Values estimated by a neural network for known or invented materials

With ML-r²SCAN+D3, we obtain for a-As0.29Se0.06S0.65 (remark: a learned potential made the glass) a formation energy of -0.02 eV/atom.
Calculations on Ca6Zr9Cu12Pd8 in P-3m1, trigonal with ML-r²SCAN yield a phonon-limited resistivity at 300 K of 75 μΩ cm.
With ML-r²SCAN+rVV10, we obtain for a neutral N vacancy in Ba19In9N9 in C2/m (N-rich) a formation energy of 0.73 eV.
Calculations on the Ru6PtAg5(100) surface in Cmmm, orthorhombic with ML-r²SCAN yield a work function of 4.38 eV.